Estimates, from a fitted model

# room-temperature ML-estimated band gap for La2Co2Se2O2.8Nb0.2
value = '0.94 eV'
HgSe2 / ML-estimated bulk modulus / 46.9 gigapascals